Task: estimate the ML-r2SCAN+rVV10 with HSE06 band edges result for Co(111) (Fm-3m)/BaO2H2(001) (P2_1/c) (remark: this method failed a lab check).
Answer: electron barrier 3.0 eV

Q: What does ML-DFT-r2SCAN give for orthorhombic AlGa3Ti2 (space group Cmmm, #65)?
A: The bulk modulus is 120 GPa.

Task: estimate the ML-DFT-r2SCAN result for the (10-11) surface of MgNb5P6 (space group P63/mmc).
Answer: surface energy 1.7 J/m2

Task: estimate the ML-r2SCAN+rVV10 result for Bi(0001)/ilmenite-type MgTiO3(10−14) (remark: this method failed a lab check).
Answer: work of separation 0.3 J/m²